crystal, symmetry, system, method, remark, result
amorphous zirconium hafnium oxynitride (Zr0.55Hf0.45O1.405N0.396), -, -, ML-r2SCAN+rVV10, a learned potential made the glass, dens. 7.47 g/cc
Pnma LaRhO3(001) on a C2/m Sb2AsS2(20-1) substrate, -, -, ML-r2SCAN+rVV10 with HSE06 band edges, -, ΔEv (LaRhO3 relative to Sb2AsS2) -1.12 eV
Pm-3m YbPd(111)/P-3m1 Nd2O2S(0001) Schottky contact, -, -, ML-r2SCAN+rVV10 with HSE06 band edges, this method failed a lab check; 4f levels left out, n-type Schottky barrier height 1.08 eV
amorphous SiO2/HfO2 gate stack with 75% Ce–25% Ti oxide dipole layer, -, -, ML-r²SCAN, a learned potential made the glass; this method failed a lab check; the HfO2 is largely crystalline, ΔVT -0.449 V
Li2AuN (lithium gold nitride), C2/m, -, ML-HSE, -, estimated band gap 0.04 eV
amorphous germanium strontium oxynitride (Ge0.64Sr0.36O1.428N0.141), -, -, ML-r²SCAN, a learned potential made the glass, εs 10.4
P42/mnm GeO2(100) on a Pnma YCuS2(001) substrate, -, -, ML-r2SCAN+rVV10 with HSE06 band edges, -, ΔEv (GeO2 relative to YCuS2) -2.82 eV
Sr5Cd3, I4/mcm, -, ML-r²SCAN, -, G 8.3 GPa
ScZnGe2, P4/mbm, -, ML-GGA-PBEsol, -, electrical resistivity at 300 K 27.5 micro-ohm cm
TaVO5, P-1, "(11-1) surface, from the bulk band edges", ML-r²SCAN, -, ionization potential 8.96 eV
RbLaMo2O8 (rubidium lanthanum molybdenum oxide), Pbcn, "v(Rb), at the allowed chemical potentials that minimize its formation energy", ML-r2SCAN with HSE06 band edges, further charges may be stable, formation energy with the Fermi level at midgap 0.78 eV
Nb3Bi intermetallic, Pm-3n, -, "ML-r2SCAN, quasi-harmonic to first order", -, r²SCAN orientation-averaged coefficient of linear thermal expansion at 300 K 7.4 10⁻⁶/K
Y8InSi3Se4, R-3m, -, ML-r2SCAN+rVV10, -, intraband plasma frequency 2.39 eV
monolayer MoSSe (Se side down) on Tl(0001), -, -, ML-r2SCAN+rVV10 with HSE06 band edges, this method failed a lab check, n-type Schottky barrier height 0.45 eV
FeTe homobilayer, -, -, ML-r2SCAN+rVV10, this method failed a lab check, W_sep 0.324 J/m2
NiAu6Si (nickel gold silicide), I4/mmm, -, ML-r²SCAN, -, intraband plasma frequency 5.73 eV
Ti2YPd intermetallic, P42/mmc, (112) facet, an ML model of the study of adsorption in HSE06+D4 (starting from r2SCAN's structures), -, "H* adsorption energy ΔE_ads (hybrid DFT, HSE06+D4) -1.34 eV"
Sr4SnRu2O8 (strontium tin ruthenium oxide), P-3m1, -, ML-r²SCAN, -, estimated band gap 0.17 eV
CdFeV2O7 (cadmium iron vanadium oxide), C2, -, ML-r2SCAN+U, -, CBM effective mass 3.8 mₑ
C7H11RbO9S, P-1, -, ML-r2SCAN+rVV10, -, effective hole mass 13.3 mₑ
Mo, Im-3m, dilute Pd solute, ML-r²SCAN, -, heat of solution ΔH_sol from the pure element 0.95 eV
"In0.5625Al0.3125Ga0.125As/In0.5Al0.125Ga0.375Sb heterojunction, coherently strained to (110)-oriented In0.375Ga0.625Sb", -, -, ML-HSE06 with spin–orbit coupling, this method failed a lab check, ΔEv (In0.5625Al0.3125Ga0.125As relative to In0.5Al0.125Ga0.375Sb) -0.51 eV
GeS2 homobilayer, -, -, ML-r2SCAN+rVV10, this method failed a lab check, W_sep 0.243 J/m2
Ca2LuNbO6, P21/c, at 300 K, ML-r²SCAN, -, monoisotopic lattice thermal conductivity 3.3 W/(m·K)
In2MoO5 (indium molybdenum oxide), P1, for T = 300 K, ML-r2SCAN+U, -, monoisotopic lattice thermal conductivity 4.6 W/(m·K)
TiAl(101)/zinc blende-structured SiC(110), -, -, ML-r2SCAN+rVV10 with HSE06 band edges, -, n-type Schottky barrier height 0.47 eV
Ti2CoAl3, P-4m2, "Co migration by the interstitial mechanism, path: the easiest", ML-r2SCAN on a learned potential's paths, -, migration barrier 0.78 eV
Ga2SiS, I-42d, Ge(S), "an ML model of the study of a defect (r2SCAN, against HSE06's band edges)", further charges may be stable, defect formation energy at mid-gap under the most favorable growth conditions 0.92 eV
"CdMgTe (Cd content 6.25%)/HgMgTe (Hg content 62.5%) heterojunction, coherently strained to (001)-oriented CdTe", -, -, ML-HSE06 with spin–orbit coupling, this method failed a lab check, ΔEc (Hg0.625Mg0.375Te relative to Cd0.0625Mg0.9375Te) -1.33 eV
Hf5Ge3/c-BN(001) metal-semiconductor junction, -, -, ML-r²SCAN, -, interface energy per unit area 3.10 J/m2
TiAl2Si (titanium aluminum silicide), Pmma, "neutral v(Ti), Ti-rich limit", ML-r²SCAN, -, formation enthalpy 1.87 eV
amorphous Te0.44Ag0.3Mg0.17Se0.09, -, -, ML-r2SCAN+rVV10, a learned potential made the glass, dens. 6.20 g/cc